Estimated by a model fitted to DFT

compound  space group  system  functional  remark  (0/−2) defect level above the top of the valence band [eV]
ordered Hf0.5Zr0.5O2  No. 7  Sr_Hf–Ti_Hf center, alloy with ordered site occupancy  ML-estimated DFT-HSE06  shallow levels aren't counted  1.36